Within ML-r2SCAN meta-GGA, La2Pd4GaSi3 in P-4m2 is found to have a plasma energy ħω_p of 4.39 eV.

Within ML-r2SCAN+rVV10, CdIn2Cl4 in Pbam is found to have an estimated band gap of 2.23 eV.

Within ML-r2SCAN+rVV10 with HSE06 band edges, Fm-3m Al(110) on Pmn21 Cu2HgSiS4(010) (remark: this method failed a lab check) is found to have an electron barrier height of 0.33 eV.

Within ML-r2SCAN+U, BaNb2P4S14 in Cc, no. 9 is found to have a modulus of rigidity of 10.6 GPa.

Within ML-r2SCAN+rVV10, cubic GeTe (100) covered by cubic CdSe (100) (remark: this method failed a lab check) is found to have a W_sep of 0.54 J/m^2.

the KNbO3/CaSn0.5Ge0.5O3 heterojunction on GdScO3(001) was studied in an ML model of a dielectric-dependent hybrid + SOC (remark: this method failed a lab check), where its valence band offset ΔEv (positive if lower in CaSn0.5Ge0.5O3) equals 0.52 eV.

TiSb2O7 in Pa-3, no. 205 was studied in ML-r2SCAN+U, where its bulk modulus B0 equals 163 GPa.

A neutral vacancy on the Pt sublattice in Au2Pt7 in P-31m, no. 162 (Pt-rich) was studied in ML-r2SCAN meta-GGA, where its formation energy E_f equals 0.43 eV.

Within ML-r2SCAN meta-GGA, a neutral vacancy on the Si sublattice in Mo3Ir2Si4 in P21/c, no. 14 (Si-rich) is found to have a formation energy E_f of 1.90 eV.

Within ML-HSE06 hybrid DFT, a-La0.53Si0.42Al0.05O1.71 (remark: a learned potential made the glass) is found to have an estimated band gap including tail states of 5.64 eV.

Within ML-r2SCAN+rVV10, a-Si0.63Hf0.34B0.03O1.985 (remark: a learned potential made the glass) is found to have a mass per unit volume of 4.34 g/cm^3.

Within ML-r2SCAN+rVV10, a RhTe2 contact to BiOI monolayer is found to have an unrelaxed work of adhesion of 0.24 J/m^2.

InScLi2Na2P3 in P-1, no. 2 was studied in ML-HSE06 hybrid DFT, where its estimated band gap equals 1.46 eV.

Ba(110) on Al-ended Ti3AlC2(0001) (312 MAX structure) was studied in ML-r2SCAN+rVV10 (remark: this method failed a lab check), where its W_sep equals 1.48 J/m^2.

Within ML-r2SCAN meta-GGA, a (011)-oriented surface of Hf2GeSiO8 in C2/m, no. 12 (from the bulk band edges) is found to have a valence band maximum below the vacuum level of 8.00 eV.

Zr replacing Cd in TiCdAg2S4 in I-42m, no. 121 was studied in ML-HSE06 hybrid DFT (remark: further charges may be stable), where its (0/1+) thermodynamic transition level above the valence band edge equals 1.60 eV.